Approximate values from a learned model.

formula	method	remark	barrier height ΦBn [eV]
film of P4_2/mnm IrO2(100) on Cc BiScO3(010)	ML-r2SCAN+rVV10 with HSE06 band edges	this method failed a lab check	1.52
film of Pm-3m ZrRh3(100) on F-43m CuI(110)	ML-r2SCAN+rVV10 with HSE06 band edges	this method failed a lab check	1.43
film of I4_1/amd WB(001) on C2/c BiO2(100)	ML-r2SCAN+rVV10 with HSE06 band edges	this method failed a lab check	0.54
P213 PdGa(100) on P63/mmc AgAlO2(10-10)	ML-r2SCAN+rVV10 with HSE06 band edges	this method failed a lab check	0.78
film of P6/mmm SrPd5(10-10) on R-3c CaCO3(10-14)	ML-r2SCAN+rVV10 with HSE06 band edges	this method failed a lab check	3.40
film of Fm-3m Ni(100) on P-1 HfZrO4(001) [baddeleyite (001)]	ML-r2SCAN+rVV10 with HSE06 band edges	this method failed a lab check	1.51
film of Pm-3m Ti3InN(110) on Cm ScAl3N4(010) [wurtzite (11-20)]	ML-r2SCAN+rVV10 with HSE06 band edges	this method failed a lab check	1.92
film of Fm-3m Au(111) on Fddd Ag2SO4(111)	ML-r2SCAN+rVV10 with HSE06 band edges	this method failed a lab check	1.90
film of P2_1/c Pd7Se2(001) on P4/nmm LaCuOS(001)	ML-r2SCAN+rVV10 with HSE06 band edges	this method failed a lab check	2.18
film of Pm-3m TiRu(100) on F-43m InP(111)B	ML-r2SCAN+rVV10 with HSE06 band edges	this method failed a lab check	0.45
P4132 Ta3Al2C(100) on Cmcm SnSe(010)	ML-r2SCAN+rVV10 with HSE06 band edges	this method failed a lab check	0.04
P-3m1 TiSe2(0001) on P-3m1 MgCl2(0001)	ML-r2SCAN+rVV10 with HSE06 band edges	this method failed a lab check	3.46
film of P-3m1 Sb2Te(0001) on P4_32_12 SiO2(001)	ML-r2SCAN+rVV10 with HSE06 band edges	this method failed a lab check	3.23
film of P6_3/mmc NiAs(10-11) on Pnma SrZnO2(100), lattice match 4	ML-r2SCAN+rVV10 with HSE06 band edges	this method failed a lab check	2.01
Cmcm NiB(010) on Pmc21 AlGaN2(100) [wurtzite (11-20)]	ML-r2SCAN+rVV10 with HSE06 band edges	this method failed a lab check	2.21
P6/mmm TaB2(0001) on P-3c1 Mg4Ta2O9(0001)	ML-r2SCAN+rVV10 with HSE06 band edges	this method failed a lab check	2.51
film of I-42m V3S(101) on F-43m GaP(111)B	ML-r2SCAN+rVV10 with HSE06 band edges	this method failed a lab check	1.31
Cmcm ScSi(001) on P3121 GeO2(10-11)	ML-r2SCAN+rVV10 with HSE06 band edges	this method failed a lab check	0.31
film of Fm-3m ScAs(100) on C2/m Ca3V2O8(201)	ML-r2SCAN+rVV10 with HSE06 band edges	this method failed a lab check	0.73
film of Pnma NiSi(001) on Fm-3m CaO(100), lattice match 2	ML-r2SCAN+rVV10 with HSE06 band edges	this method failed a lab check	1.51
P21/c MoO2(010) on F-43m InP(111)A, fit 2	ML-r2SCAN+rVV10 with HSE06 band edges	this method failed a lab check	0.70
Cmcm TiSi2(010) on Fd-3m C(111), fit 2	ML-r2SCAN+rVV10 with HSE06 band edges	this method failed a lab check	4.26
film of Fm-3m Pt(111) on P2_1/c La2Si2O7(011)	ML-r2SCAN+rVV10 with HSE06 band edges	this method failed a lab check	4.73
P63/mmc Tc(10-11) on Fm-3m SrS(100), fit 2	ML-r2SCAN+rVV10 with HSE06 band edges	this method failed a lab check	0.44